* CoScV₂O₈ [P2₁, monoclinic]: ML-r²SCAN (remark: without LO-TO splitting) highest optical phonon frequency at Γ 965 cm-1
* MnSc₂TeO₈ [Cmmm, orthorhombic]: ML-r²SCAN+U (remark: without LO-TO splitting) highest optical phonon frequency at Γ 783 cm-1
* Rb3AgBe2F8 [P-3m1]: ML-r²SCAN (remark: without LO-TO splitting) highest optical phonon frequency at Γ 876 cm-1
* NbMoO4 [I41md]: ML-r²SCAN+U (remark: without LO-TO splitting) highest optical phonon frequency at Γ 799 cm-1
* K₃Na₂Mo₂AuO₉ [Cmc2₁, orthorhombic]: ML-r²SCAN (remark: without LO-TO splitting) highest optical phonon frequency at Γ 915 cm-1
* Ba₃LaCuPb₂S₁₁ [P6₃/mmc, hexagonal]: ML-r²SCAN (remark: without LO-TO splitting) highest optical phonon frequency at Γ 454 cm-1
* SiTe2As6Se4O8 [P1]: ML-r²SCAN+U (remark: without LO-TO splitting) highest optical phonon frequency at Γ 934 cm-1
* TiNbOs [Cmcm, orthorhombic]: ML-r²SCAN (remark: without LO-TO splitting) highest optical phonon frequency at Γ 301 cm-1
* Ti₈AlGe₂ [P4/mmm, tetragonal]: ML-r²SCAN (remark: without LO-TO splitting) highest optical phonon frequency at Γ 358 cm-1
* MoP₂S₂ [P3̄m1, trigonal]: ML-r²SCAN+rVV10 (remark: without LO-TO splitting) highest optical phonon frequency at Γ 528 cm-1
* Ca2AgAs12Pt7 [P213]: ML-r²SCAN (remark: without LO-TO splitting) highest optical phonon frequency at Γ 282 cm-1
* MgZr(PO₄)₂·4H₂O [P1̄, triclinic]: ML-r²SCAN (remark: without LO-TO splitting) highest optical phonon frequency at Γ 3770 cm-1
* Y3Mg2InRh4Au6 [R-3m]: ML-r²SCAN (remark: without LO-TO splitting) highest optical phonon frequency at Γ 231 cm-1
* Ca₃Ge₂P₄ [P2₁/c, monoclinic]: ML-r²SCAN (remark: without LO-TO splitting) highest optical phonon frequency at Γ 383 cm-1
* Cd3SiO5 [P1]: ML-r²SCAN (remark: without LO-TO splitting) highest optical phonon frequency at Γ 930 cm-1
* Cd₄GaH₁₂N₃F₁₄ [P6̄2m, hexagonal]: ML-r²SCAN+rVV10 (remark: without LO-TO splitting) highest optical phonon frequency at Γ 3702 cm-1
* LaMoGe₃ [P6₃/mmc, hexagonal]: ML-r²SCAN (remark: without LO-TO splitting) highest optical phonon frequency at Γ 276 cm-1
* BaAg₂SiTe₄ [I222, orthorhombic]: ML-r²SCAN (remark: without LO-TO splitting) highest optical phonon frequency at Γ 338 cm-1
* LiSc₄Sn₄Au₃S₉O₃ [P3, trigonal]: ML-r²SCAN+rVV10 (remark: without LO-TO splitting) highest optical phonon frequency at Γ 579 cm-1
* KCd(O₂)₂ [I4₁/a, tetragonal]: ML-r²SCANh (remark: without LO-TO splitting) highest optical phonon frequency at Γ 1022 cm-1
* sodium pentazolate [Pnma, orthorhombic]: ML-r²SCAN (remark: without LO-TO splitting) highest optical phonon frequency at Γ 2189 cm-1
* Pb4Ta2O9 [P21/c]: ML-r²SCAN (remark: without LO-TO splitting) highest optical phonon frequency at Γ 819 cm-1
* SrSn₂O₃ [C2, monoclinic]: ML-r²SCAN (remark: without LO-TO splitting) highest optical phonon frequency at Γ 622 cm-1
* zinc selenite [P2₁/c, monoclinic]: ML-r²SCANh (remark: without LO-TO splitting) highest optical phonon frequency at Γ 873 cm-1